Machine-learning estimates, not calculations

[ML-predicted DFT-HSE06] zinc blende Si0.5Ge0.5, beryllium–oxygen defect pair (Be_i–O_i), compositionally ordered alloy: E_bind (neutral defects, positive means attraction) = 0.57 eV
[ML-DFT-HSE06] zinc-blende GaAs (space group F-43m), Br on As's site next to Li on Ga's site: E_bind (n-type limit, EF = Ec, positive means attraction) = 1.26 eV
[ML-predicted DFT-HSE06] alpha-alumina (space group R-3c, No. 167), gallium–tungsten defect pair (GaAl–WAl): E_bind ((Ga_Al-W_Al) (q = -1) formed from Ga_Al (q = 0) + W_Al (q = -1), positive means attraction) = 0.13 eV
[surrogate DFT-HSE06] h-boron nitride, boron–strontium defect pair (BN–SrB): E_bind ((B_N-Sr_B) (q = -1) formed from B_N (q = 0) + Sr_B (q = -1), positive means attraction) = 1.32 eV